Recall: the ML-estimated bandgap of Cs5S3 [I4/mcm, no. 140] is 2.00 eV.